# Surrogate-model predictions (not first-principles results)

bilayer Ca3Cu2O4Br2 was studied in ML-r2SCAN+rVV10 (remark: this method failed a lab check), where its work of adhesion equals 0.301 J/m^2. CdGa₃Ge₂Pd₃SnY₄ (#164) was studied in ML-r2SCAN, where its formation energy equals -0.82 eV/atom. MnNi₂S₆ (#147) was studied in ML-r2SCAN, where its formation energy equals -0.48 eV/atom. nitrogen in ruthenium at 800 K was studied in ML-r2SCAN, where its free energy of grain boundary segregation equals -1.10 eV. Within ML-r2SCAN, ScB12 on Ge(001) is found to have an interfacial energy of 1.52 J/m^2. Within ML-r2SCAN, Au₃BaMg₅ (#63) is found to have a shear modulus G of 18.4 GPa. Within ML-r2SCAN with HSE06 band edges, TiGa3 on AlGaSb2(001) (remark: this method failed a lab check) is found to have an n-type barrier height of 0.50 eV. A neutral N monovacancy (V_N) in NSbSc (#64) (N-rich) was studied in ML-r2SCAN, where its formation enthalpy equals 3.02 eV.